These calculated values have been blurred a little, so none is exact

- 4H-SiC (P63mc), P on C's site next to P on C's site: approximate HSE06 pairing energy for neutral pair from neutral constituents (energy released on pairing) 0.15 eV
- α-Al2O3 (No. 167), zinc–nitrogen defect pair (ZnAl–NO): approximate HSE06 (remark: the host may rearrange around N_O–Zn_Al(+3)) pairing energy for (N_O–Zn_Al)^••• formed from N_O^••• + Zn_Al^× (energy released on pairing) 2.22 eV
- HfZrO4 (Pc), La on Hf's site next to Ti on Hf's site, an ordered alloy: approximate HSE06 pairing energy for (La_Hf–Ti_Hf)^× formed from La_Hf^× + Ti_Hf^× (energy released on pairing) -0.09 eV
- polar orthorhombic HfO2 (No. 29), vacancy–lanthanum defect pair (VO–LaHf): approximate HSE06 pairing energy for (La_Hf–V_O)^•• formed from La_Hf^× + V_O^•• (energy released on pairing) 1.43 eV